Machine-learning estimates, not calculations

## CrB₄ (001) on top of ThTe (110)
ML-estimated r2SCAN+rVV10 results
work of separation: 2.7 J/m²